Estimated by a model fitted to DFT

## Ta(110)/Li-terminated LiAlO₂(101) stack
estimated r2SCAN+rVV10 results
remark: this method failed a lab check: a work of adhesion's change between two substrates
reversible work per unit area to separate the interface into two free surfaces: 1.16 J m-2

## Sn(110) deposited on WSi₂(110)
estimated r2SCAN+rVV10 results
work per unit area to separate the interface into two free surfaces: 1.88 J m-2

## GaSb(100) deposited on Ba₂In₂O₅(100)
estimated r2SCAN+rVV10 results
work per unit area to separate the interface into two free surfaces: 2.95 J m-2

## AlB2-type YSi₂(112̄0) deposited on Mo₃Ga(111)
estimated r2SCAN+rVV10 results
work per unit area to separate the interface into two free surfaces: 3.72 J m-2

## CuAu(101)/AlF₃(101̄0) stack
estimated r2SCAN+rVV10 results
remark: this method failed a lab check: a work of adhesion's change between two substrates
reversible work per unit area to separate the interface into two free surfaces: 0.3 J m-2

## Pd(100) deposited on IrSi(011)
estimated r2SCAN+rVV10 results
work per unit area to separate the interface into two free surfaces: 3.72 J m-2

## NiAs(101̄0) deposited on Pt₂B(101̄0)
estimated r2SCAN+rVV10 results
work per unit area to separate the interface into two free surfaces: 1.82 J m-2

## P4/mmm NbRu(101) on Fddd TiSi2(111)
estimated r2SCAN+rVV10 results
work per unit area to separate the interface into two free surfaces: 4.02 J m-2

## YGe(010) deposited on ThRh₃(100)
estimated r2SCAN+rVV10 results
work per unit area to separate the interface into two free surfaces: 5.39 J m-2

## Bi₂Te₃(0001) deposited on MgCl₂(0001)
estimated r2SCAN+rVV10 results
work per unit area to separate the interface into two free surfaces: 0.18 J m-2

## Pm-3m YZn(110) on P63/mcm Ta5N6(10-10)
estimated r2SCAN+rVV10 results
work per unit area to separate the interface into two free surfaces: 3.64 J m-2

## Al(111)/Al₂SiO₅(101) stack
estimated r2SCAN+rVV10 results
remark: this method failed a lab check: a work of adhesion's change between two substrates
reversible work per unit area to separate the interface into two free surfaces: 0.89 J m-2

## Mo₃Si(100) deposited on YPd₃(111)
estimated r2SCAN+rVV10 results
work per unit area to separate the interface into two free surfaces: 3.38 J m-2

## TbZn(110) deposited on FeNi₃(100)
estimated r2SCAN+rVV10 results
work per unit area to separate the interface into two free surfaces: 3.68 J m-2

## Fm-3m ZrO2(111) on R-3m KDyS2(10-14)
estimated r2SCAN+rVV10 results
work per unit area to separate the interface into two free surfaces: 0.63 J m-2

## Ti₂InN(0001) deposited on Ag₂ZnSnS₄(103)
estimated r2SCAN+rVV10 results
remark: this method failed a lab check: work of separation
work per unit area to separate the interface into two free surfaces: 3.89 J m-2

## SnSb₂Te₄(0001) deposited on RbLaS₂(101̄1)
estimated r2SCAN+rVV10 results
work per unit area to separate the interface into two free surfaces: 0.25 J m-2

## Zr(0001)/BaO-terminated BaTiO₃(001) stack
estimated r2SCAN+rVV10 results
remark: this method failed a lab check: a work of adhesion's change between two substrates
reversible work per unit area to separate the interface into two free surfaces: 1.45 J m-2

## MgB₂(0001) deposited on ZnSb(001)
estimated r2SCAN+rVV10 results
remark: this method failed a lab check: work of separation
work per unit area to separate the interface into two free surfaces: 1.88 J m-2

## PdHg(110) deposited on Ti₅Si₃(0001)
estimated r2SCAN+rVV10 results
work per unit area to separate the interface into two free surfaces: 2.97 J m-2

## PtGe(001) deposited on Sb(0001)
estimated r2SCAN+rVV10 results
work per unit area to separate the interface into two free surfaces: 0.84 J m-2

## CuInSe₂(101) deposited on RbLuO₂(0001)
estimated r2SCAN+rVV10 results
work per unit area to separate the interface into two free surfaces: 0.4 J m-2

## Ni₃Sn₄(201̄) deposited on Co₂AlSi₂(0001)
estimated r2SCAN+rVV10 results
work per unit area to separate the interface into two free surfaces: 2.55 J m-2

## I4/mcm Zr2Si(101) on R-3m As(0001)
estimated r2SCAN+rVV10 results
work per unit area to separate the interface into two free surfaces: 2.35 J m-2